Machine-learning estimates, not calculations

| Crystal | Functional | Remark | Ideal work of separation [J m-2] |
|---|---|---|---|
| film of hexagonal YB2(10-11) on C15 NdPt2(110) | ML-r2SCAN+rVV10 | - | 3.02 |
| film of B2 TbMg(110) on tetragonal BiOF(001) | ML-r2SCAN+rVV10 | this method failed a lab check: work of separation | 2.69 |
| film of CsCl-type HoHg(100) on tetragonal K2PtCl4(201) | ML-r2SCAN+rVV10 | this method failed a lab check: work of separation | 1.87 |
| film of antifluorite Ir2P(110) on rhombohedral BiI3(01-12) | ML-r2SCAN+rVV10 | this method failed a lab check: work of separation | 1.07 |
| film of cubic Co2MnSi(110) on orthorhombic NdGaO3(001) | ML-r2SCAN+rVV10 | this method failed a lab check: work of separation | 1.67 |
| film of bcc Mo(110) on cubic AlP(111)A | ML-r2SCAN+rVV10 | this method failed a lab check: work of separation | 3 |
| Cmcm Hf3AlN(001) on P63/mmc Pt2B(0001) | ML-r2SCAN+rVV10 | - | 4.52 |
| film of hexagonal Be(10-11) on bcc Nb(111) | ML-r2SCAN+rVV10 | - | 3.96 |
| Pnma IrSi(011) on P-31m CaSb2O6(10-11) | ML-r2SCAN+rVV10 | this method failed a lab check: work of separation | 2.32 |
| film of NaCl-type ThGe(100) on hexagonal Pt2Ge(10-10) | ML-r2SCAN+rVV10 | - | 2.99 |
| film of cubic ZrRu(110) on rock-salt LiI(111) | ML-r2SCAN+rVV10 | this method failed a lab check: work of separation | 0.93 |
| film of rhombohedral PtTe(0001) on cubic Li2S(110) | ML-r2SCAN+rVV10 | this method failed a lab check: work of separation | 0.35 |
| F-43m NiMnSb(110) on P42/mnm TiO2(110) | ML-r2SCAN+rVV10 | this method failed a lab check: work of separation | 1.15 |
| Fm-3m Ag(100) on P21/c Ag2SiS3(001) | ML-r2SCAN+rVV10 | this method failed a lab check: work of separation | 0.9 |
| Ir(001) on wolframite-type InTaO4(−111) | ML-r2SCAN+rVV10 | this method failed a lab check: a work of adhesion's change between two substrates | 1.81 |
| film of pyrite-type CuS2(100) on orthorhombic SrZrO3(101) | ML-r2SCAN+rVV10 | this method failed a lab check: work of separation | 0.71 |